Machine-learning estimates, not calculations

Task: estimate the ML-predicted r²SCAN+rVV10 result for trigonal BaSb2O6 (11-20) with an orthorhombic Hf3AlN (001) overlayer (remark: this method failed a lab check: work of separation).
Answer: interfacial work of separation 4.04 J m⁻²

Task: estimate the ML-predicted r²SCAN+rVV10 result for P6/mmm TiB2(10-11) on P63/mmc MnSb(10-10).
Answer: interfacial work of separation 2.19 J m⁻²

Q: What does ML-predicted r²SCAN+rVV10 give for cubic MgIn2S4 (100) with a hexagonal Co (10-10) overlayer (remark: this method failed a lab check: work of separation)?
A: The interfacial work of separation is 1.67 J m⁻².

Q: What does ML-predicted r²SCAN+rVV10 give for P41212 SiO2(001) on P2/c ScNbO4(010)?
A: The interfacial work of separation is 2.7 J m⁻².

Q: What does ML-predicted r²SCAN+rVV10 give for orthorhombic Sr2Si (100) with a rhombohedral Al2O3 (01-12) overlayer?
A: The interfacial work of separation is 1.03 J m⁻².

Q: What does ML-predicted r²SCAN+rVV10 give for cubic Li (111) with a cubic ScNi2 (111) overlayer?
A: The interfacial work of separation is 2.38 J m⁻².

Task: estimate the ML-predicted r²SCAN+rVV10 result for tetragonal KInTe2 (100) with a rhombohedral RbLuO2 (10-14) overlayer.
Answer: interfacial work of separation 0.32 J m⁻²

Q: What does ML-predicted r²SCAN+rVV10 give for tetragonal LiOH (001) with a tetragonal KrF2 (101) overlayer?
A: The interfacial work of separation is 0.23 J m⁻².

Task: estimate the ML-predicted r²SCAN+rVV10 result for hexagonal TiB2 (10-12) with a cubic LaSe (100) overlayer.
Answer: interfacial work of separation 2.2 J m⁻²

Task: estimate the ML-predicted r²SCAN+rVV10 result for Pbcn Mo2C(101) on Fm-3m Ir(111).
Answer: interfacial work of separation 4.65 J m⁻²

Task: estimate the ML-predicted r²SCAN+rVV10 result for cubic DyH2 (110) with a cubic LuMg (111) overlayer.
Answer: interfacial work of separation 1.59 J m⁻²

Task: estimate the ML-predicted r²SCAN+rVV10 result for Fm-3m HoTe(100) on R-3m KErTe2(10-11) (remark: this method failed a lab check: work of separation).
Answer: interfacial work of separation 0.45 J m⁻²

Q: What does ML-predicted r²SCAN+rVV10 give for rhombohedral MoB2 (01-12) with a hexagonal Mo2GaC (0001) overlayer?
A: The interfacial work of separation is 4.53 J m⁻².

Q: What does ML-predicted r²SCAN+rVV10 give for Im-3m W(100) on P-4m2 AlInAs2(100) [zincblende (110)] (remark: this method failed a lab check: work of separation)?
A: The interfacial work of separation is 3.31 J m⁻².

Q: What does ML-predicted r²SCAN+rVV10 give for P42/mnm FeF2(001) on Fm-3m Na2O(111)?
A: The interfacial work of separation is 1.43 J m⁻².

Q: What does ML-predicted r²SCAN+rVV10 give for tetragonal NbP (001) with a TiSi2 (111) [Fddd] overlayer?
A: The interfacial work of separation is 3.68 J m⁻².